Machine-learning estimates, not calculations

Cmcm Zr3AlN(021) on P4/mmm FePd(101) by ML-r²SCAN+rVV10 => work of separation 3.79 J m⁻²
monoclinic Pt3Si(11-1) deposited on CsCl-type ThTe(111) by ML-r²SCAN+rVV10 => work of separation 4.58 J m⁻²